Estimated by a model fitted to DFT

1. Fm-3m TiC(100) on Pnma ScAlO3(001): estimated r2SCAN+rVV10 (remark: this method failed a lab check: work of separation) work of separation 1 J/m²
2. Al(111) on top of Ca-ended CaTiO3(010) (orthorhombic perovskite structure): estimated r2SCAN+rVV10 (remark: this method failed a lab check: a work of adhesion's change between two substrates) work of separation 1.1 J/m²
3. CuSe2(010)/Nb5Te4(110) interface: estimated r2SCAN+rVV10 work of separation 0.7 J/m²
4. LaMg2(111)/NbB2(0001) interface: estimated r2SCAN+rVV10 work of separation 4 J/m²
5. Al(001) on TiO2(101) (rutile structure): estimated r2SCAN+rVV10 (remark: this method failed a lab check: a work of adhesion's change between two substrates) work of separation 1.4 J/m²
6. P-421c Pd4Se(110) on Fm-3m Mg2Si(110): estimated r2SCAN+rVV10 (remark: this method failed a lab check: work of separation) work of separation 3.4 J/m²
7. ZrRu(100)/Cu3Au(100) interface: estimated r2SCAN+rVV10 work of separation 3.6 J/m²
8. VRh3(100)/Pd7Se2(001) interface: estimated r2SCAN+rVV10 work of separation 4 J/m²
9. TiAlN2(001) [rock salt (100)]/TiH2(112) interface: estimated r2SCAN+rVV10 work of separation 2.3 J/m²